Estimates, from a fitted model

We study C6N4NiS2Zr6, whose ML-estimated volume per atom V₀ is 12.33 Å³ per atom.
Meanwhile, the ML-estimated total thermal conductivity of CdGeN2 is 26.0 W/(m K).
Ag5C (P-1, no. 2) is associated with an ML-estimated melting temperature T_m of 650 K.
The ML-estimated fusion temperature of AuClLiO4Sb is 1143 K (room temperature).